ML-DFT (r2SCAN) gives ZnY₂Si₃ (Fmmm) a mean interband ε2 from 800 to 2500 nm of 37.9.
ML-DFT (r2SCAN) gives W₄ZrY₇N₁₆ (R3̄m) a mean interband ε2 from 800 to 2500 nm of 2.3.
ML-DFT (r2SCAN) predicts that Zn₄Au₅Hf (R3m) has a mean interband ε2 from 800 to 2500 nm of 54.6.
ML-DFT (r2SCAN) predicts that Ca3Pd2Cu3 (P-3) has a mean interband ε2 from 800 to 2500 nm of 33.9.
ML-DFT (r2SCAN) gives Ba3Zn2Ag (P4/mmm) a mean interband ε2 from 800 to 2500 nm of 20.3.
ML-DFT (r2SCAN) gives Hg₂Mg₃Sr (P6/mmm) a mean interband ε2 from 800 to 2500 nm of 42.3.
ML-DFT (r2SCAN) predicts that RhNiAl₃MnTi (Ama2) has a mean interband ε2 from 800 to 2500 nm of 37.3.
ML-DFT (r2SCAN) gives Ca3Ta3TiN8 (Fmmm) a mean interband ε2 from 800 to 2500 nm of 1.7.